1. monoclinic Ca5Sr15Cl24F16 in Cm: ML-r²SCAN+rVV10 estimated Eg 5.90 eV